formula  symmetry  system  method  remark  acceptor ionization energy (0/1−) [eV]
SiS2  Fdd2  S on Si's site  ML-r2SCAN+rVV10 with HSE06 band edges  further charges may be stable  2.41
ZnGaAsS  R3m  Li on Zn's site  ML-hybrid DFT (HSE06)  further charges may be stable  0.03
La2Zr2O7  C2/m, No. 12  N_O  ML-r2SCAN with HSE06 band edges  further charges may be stable  2.10
ZnGeN2  Pna21  Al on Ge's site  ML-hybrid DFT (HSE06)  further charges may be stable  0.29
MgP2  P43212  C on P's site  ML-hybrid DFT (HSE06)  further charges may be stable  0.97
CaCdAs  P63/mmc, No. 194  As_i  ML-hybrid DFT (HSE06)  further charges may be stable  0.06
Al2Se3  P61, No. 169  Se_Al  ML-r2SCAN with HSE06 band edges  further charges may be stable  0.97
ordered Bi2Se2.5S0.5  C2/m, No. 12  V_S  ML-r2SCAN+rVV10 with HSE06 band edges  further charges may be stable  0.65
Ge(SeO3)2  P21/c  C on O's site  ML-hybrid DFT (HSE06)  further charges may be stable  3.89
Ga4Si9Ge3N20  R-3, No. 148  Zr_Ga  ML-r2SCAN with HSE06 band edges  further charges may be stable  4.27
Be2Ge2SbP3  C2, No. 5  Fe_Ge  ML-r2SCAN with HSE06 band edges  further charges may be stable  0.37
Al2SiO5  Pnnm  Mg on Al's site  ML-r2SCAN with HSE06 band edges  further charges may be stable  2.18
Ag7TaS6  Pc  Ti on Ta's site  ML-r2SCAN with HSE06 band edges  further charges may be stable  0.08
La2Si2N4S  P21, No. 4  N_La  ML-r2SCAN with HSE06 band edges  further charges may be stable  1.58
ZnRh2Se4  Fd-3m, No. 227  Fe_Rh  ML-hybrid DFT (HSE06)  further charges may be stable  0.68
RaVBi3Rh3S12  P-1  Rh on Bi's site  ML-hybrid DFT (HSE06)  further charges may be stable  0.76
BaS3  P-421m  interstitial H  ML-r2SCAN+rVV10 with HSE06 band edges  further charges may be stable  1.13
LiBa2YH4O2  I4/mmm  F on O's site  ML-r2SCAN with HSE06 band edges  further charges may be stable  3.29
Ag2HfF6  P-62m, No. 189  S_F  ML-r2SCAN with HSE06 band edges  further charges may be stable  2.52
ordered Hf0.75Ti0.25O2  I-42m, No. 121  Ir_Hf  ML-r2SCAN with HSE06 band edges  further charges may be stable  2.41
ordered Cd0.5Zn0.5Se  Cm, No. 8  Al_Cd  ML-hybrid DFT (HSE06)  further charges may be stable  2.26
ordered In0.75Ga0.25P  P-43m, No. 215  Ca_In  ML-r2SCAN with HSE06 band edges  further charges may be stable  0.10
Ca4SiN4  P21/c, No. 14  Rh_N  ML-r2SCAN with HSE06 band edges  further charges may be stable  1.85
AgSb2  P21/c, No. 14  Ge_Sb  ML-r2SCAN+rVV10 with HSE06 band edges  further charges may be stable  0.00
NiY2O4  Pnma, No. 62  Ni_Y  ML-r2SCAN with HSE06 band edges  further charges may be stable  1.45
Rh2Ge3Se3  R-3, No. 148  Cl_Se  ML-hybrid DFT (HSE06)  further charges may be stable  0.84
La3LiSnSe7  P63, No. 173  Ca_La  ML-r2SCAN+rVV10 with HSE06 band edges  further charges may be stable  0.33
CaAgSbTe3  P21/m, No. 11  N_Te  ML-DD-RSH-CAM  further charges may be stable  0.00
BaB2Se4  Cc  N on Se's site  ML-hybrid DFT (HSE06)  further charges may be stable  0.79
RbZnF3  P63/mmc, No. 194  V_Rb  ML-r2SCAN with HSE06 band edges  further charges may be stable  1.62
BiCuPdS3  P212121, No. 19  Cu_Pd  ML-hybrid DFT (HSE06)  further charges may be stable  1.00
CsNaHfTe3  C2/c  Ce on Na's site  ML-r2SCAN with HSE06 band edges  further charges may be stable  1.89